1. Hg₂Ag₂SiSe₃Te₂ (Cc): ML-r²SCAN formation energy -0.24 eV per atom
2. VMnPH₄O₄ (R3): ML-PBE0 formation energy -1.43 eV per atom
3. Ca₄AgSb₂Au₃Se₁₂ (P4/mmm): ML-r²SCAN formation energy -0.84 eV per atom
4. Nb2S (C2/m): ML-GGA-PBEsol formation energy -0.81 eV per atom
5. Y3Al3In3Co10Pt14 (C2221): ML-r²SCAN formation energy -0.59 eV per atom
6. Mo₃Nb₄Ti (P4/mmm): ML-r²SCAN formation energy -0.07 eV per atom
7. InS (P4/nmm): ML-r2SCAN+D4 formation energy -0.59 eV per atom
8. Sm2Ir6As3 (I41/amd): ML-r²SCAN formation energy -0.71 eV per atom
9. In₂Mg₇CaO₁₁ (P1): ML-r2SCAN+U formation energy -2.72 eV per atom
10. Ga₂Y₆S₃ (C2/m): ML-GGA-PBEsol formation energy -1.38 eV per atom
11. Nb10Ge6N (P-31m): ML-r²SCAN formation energy -0.63 eV per atom
12. Cu₃Mo₂O₁₀H₂ (P2₁/c): ML-r²SCAN formation energy -1.42 eV per atom
13. Pd₂Be₅MgTe₈ (P4̄m2): ML-r2SCAN+rVV10 formation energy -0.47 eV per atom
14. Sr5C2S (Cm): ML-r²SCAN formation energy -0.61 eV per atom
15. Sc₃O₂Y (Immm): ML-r²SCAN formation energy -2.04 eV per atom
16. Ag₃Ba₄Rb₂Sb₂Te₅ (P1̄): ML-r2SCAN+rVV10 formation energy -1.24 eV per atom
17. La4YMg4Al6Pt2 (P1): ML-r²SCAN formation energy -0.59 eV per atom
18. InW(SeO4)2 (C2/m): ML-HSEsol formation energy -1.27 eV per atom
19. Ru₉Al₂Ti (P4/mmm): ML-r²SCAN formation energy -0.23 eV per atom
20. Cs₂VO₈P₂ (Pnma): ML-r2SCAN+U formation energy -2.60 eV per atom
21. GaGeSiP (R3m): ML-r²SCAN formation energy -0.22 eV per atom
22. Ti₁₂Mg₃N₁₆ (Im3̄m): ML-r²SCAN formation energy -1.73 eV per atom
23. MgZr3Zn2 (P4/mmm): ML-r²SCAN formation energy -0.18 eV per atom
24. Pd₃Os₆Mn₂Zr₄ (P1̄): ML-r²SCAN formation energy -0.38 eV per atom